Rough figures, taken from calculations and perturbed at random

B on the C sublattice directly beside B at a site normally held by C in 4H-SiC [P63mc] was studied in approximate HSE06, where its 0/-1 transition level relative to the CBM (downward) equals 1.89 eV.
Ca on the Hf sublattice adjacent to the Sr-on-Hf substitution in monoclinic HfO2 was studied in approximate HSE06, where its binding energy (positive if they attract) (Ca_Hf(-2) + Sr_Hf(-2) → Ca_Hf–Sr_Hf(-4)) equals -0.46 eV.